CaSc2S4 in Pnma, at 300 K / ML-r2SCAN meta-GGA / median mean free path (MFP) of heat-conducting phonons 15.9 nm
rhombohedral Na₂CdSnS₄ in R3, T = 300 K / ML-r2SCAN+rVV10 / median mean free path (MFP) of heat-conducting phonons 20.5 nm